Q: What does ML-r2SCAN+rVV10 give for Pb$_2$Sb$_2$Te$_5$ (space group P$\bar{3}$m1)?
A: The m$_h$ is 0.191 mₑ.

Q: What does ML-DFT (r2SCAN) give for Al$_3$SiSn$_2$S$_6$ (space group I$\bar{4}$3m)?
A: The m$_h$ is 1.99 mₑ.